Properties predicted by machine learning for known or invented materials

Pnma NaMgF3(001) on Fm-3m BaTe(100) was studied in ML-r²SCAN+rVV10 with HSE06 band edges, where its valence band offset of the film with respect to the substrate equals -5.6 eV.
Within ML-r²SCAN+rVV10, a lead(111) contact to single-layer gallium telluride is found to have a W_ad (unrelaxed) of 0.3 J/m^2.